Estimates for ideal, clean interfaces

Formula  Method  Remark  Work of separation [J m-2]
NdB6 (111) on Au (111)  surrogate r2SCAN+rVV10  -  1.9
ZrCoBi (110) on RbNdSe2 (10-14)  surrogate r2SCAN+rVV10  -  0.9
R-3m Sb(0001) on I-42d CaGeN2(110)  surrogate r2SCAN+rVV10  this method failed a lab check: work of separation  0.5
Ni5Ge3 (100) on Au (110)  surrogate r2SCAN+rVV10  -  2.7
TaAs2 (20-1) on Ca2GeO4 (100)  surrogate r2SCAN+rVV10  this method failed a lab check: work of separation  0.6
Cmcm Pd3Te2(010) on Fm-3m Al(100)  surrogate r2SCAN+rVV10  -  2.6
ThRh3 (100) on ZrSiO4 (110)  surrogate r2SCAN+rVV10  this method failed a lab check: work of separation  1.1
P6/mmm BaAg5(10-10) on Fm-3m ZrC(100)  surrogate r2SCAN+rVV10  -  1.4
ZnTe (110) on ZrSe3 (001)  surrogate r2SCAN+rVV10  -  0.2
Fm-3m Pt(111) on Pnma SrV2O6(001)  surrogate r2SCAN+rVV10  this method failed a lab check: work of separation  1
Be (0001)/TeO2 (101) (paratellurite type)  surrogate r2SCAN+rVV10  this method failed a lab check: a work of adhesion's change between two substrates  1
Pm-3m ThRh3(111) on P3121 BaZnO2(0001)  surrogate r2SCAN+rVV10  this method failed a lab check: work of separation  2.1
Sr3P4 (110) on LiF (100)  surrogate r2SCAN+rVV10  -  0.4
Fm-3m PaN(111) on Fm-3m MgO(100)  surrogate r2SCAN+rVV10  this method failed a lab check: work of separation  1.1
V (110) on ScGe2 (010)  surrogate r2SCAN+rVV10  -  4.3
InAs (111)A on InP (111)B  surrogate r2SCAN+rVV10  -  2.2
IrGe (001) on RhTe (10-10)  surrogate r2SCAN+rVV10  -  1.4
PdGa (100) on Mo3B2 (100)  surrogate r2SCAN+rVV10  -  3.2
TaN (10-11) (P-6m2) on ThN (110)  surrogate r2SCAN+rVV10  -  2.6
Ca (001)/VSi-ended V3Si (001) (A15 type)  surrogate r2SCAN+rVV10  this method has passed no lab check, and failed one on pairs that react  2.3
P-421c Pd4S(110) on P6/mmm HfB2(11-20)  surrogate r2SCAN+rVV10  -  4.7
Ti3O (0001) on FeNi3 (111)  surrogate r2SCAN+rVV10  -  5.4
Fm-3m Ag(111) on Im-3m Ta(100)  surrogate r2SCAN+rVV10  -  2.9
CrB4 (001) on Ir (111)  surrogate r2SCAN+rVV10  -  5.1